Output of a DFT surrogate

Compound, Space group, Method, Result
copper monotelluride, #216, "ML-r2SCAN+rVV10, quasi-harmonic to first order", αV/3 at 300 K (r2SCAN) 8.6 ppm/K
Ta5N6, #193, ML-r²SCAN, orientation-averaged linear expansion coefficient α(300 K) 5.8 ppm/K
Pd8AuSe2, #8, "ML-r2SCAN+rVV10, quasi-harmonic to first order", αV/3 at 300 K (r2SCAN) 13.2 ppm/K
MgBi2O4, #91, ML-r²SCAN, orientation-averaged linear expansion coefficient α(300 K) 9.4 ppm/K
LiCuO, #142, ML-r²SCAN, orientation-averaged linear expansion coefficient α(300 K) 12.6 ppm/K
La2BiAsO6, #36, "ML-r2SCAN, quasi-harmonic to first order", αV/3 at 300 K (r2SCAN) 7.8 ppm/K
MnCoAlB2, Amm2, ML-r²SCAN, orientation-averaged linear expansion coefficient α(300 K) 9.2 ppm/K
Au3VS4, I-42m, ML-r²SCAN, orientation-averaged linear expansion coefficient α(300 K) 8.5 ppm/K
Sc6Ti9Si5N20, #31, "ML-r2SCAN, quasi-harmonic to first order", αV/3 at 300 K (r2SCAN) 6.7 ppm/K
Mg9Zr3Sn4C2, #1, "ML-r2SCAN, quasi-harmonic to first order", αV/3 at 300 K (r2SCAN) 13.1 ppm/K
Zr8SiPdN4, #14, "ML-r2SCAN, quasi-harmonic to first order", αV/3 at 300 K (r2SCAN) 7.2 ppm/K
Ti8Cu3Ag, #2, "ML-r2SCAN, quasi-harmonic to first order", αV/3 at 300 K (r2SCAN) 9.9 ppm/K
YTi4CuAgTeO6, #81, ML-r²SCAN, orientation-averaged linear expansion coefficient α(300 K) 9.6 ppm/K
KNaTi2Cr2Te8, #25, "ML-r2SCAN, quasi-harmonic to first order", αV/3 at 300 K (r2SCAN) 20.1 ppm/K
MnBeFe6SiGe, #62, ML-r²SCAN, orientation-averaged linear expansion coefficient α(300 K) 11.9 ppm/K
YHfAu4, #109, "ML-r2SCAN, quasi-harmonic to first order", αV/3 at 300 K (r2SCAN) 11.4 ppm/K